Learned estimates of DFT results for real and hypothetical materials:

ML-r²SCAN+rVV10 with HSE06 band edges run on monolayer SnSe on CoSi2(111) (remark: this method failed a lab check) finished: barrier height ΦBn = 1.0 eV
an ML model of a dielectric-dependent hybrid + SOC run on AgNbO3/SrHf0.75Sn0.25O3 on NaTa0.5Sb0.5O3(001) (remark: this method failed a lab check) finished: band offset VBM(AgNbO3) − VBM(SrHf0.75Sn0.25O3) = 1.4 eV